Surrogate-model predictions

surrogate HSE06 gives Mg on Hf's site next to Si on O's site in monoclinic HfO2 (space group P21/c) a binding energy (positive if they attract) (Mg_Hf(-2) + Si_O(0) → Mg_Hf–Si_O(-2)) of 0.81 eV.

surrogate HSE06 gives a complex of a Zr atom occupying a Ga site and a H interstitial in alpha-GaN a neutral-state association energy of 1.94 eV.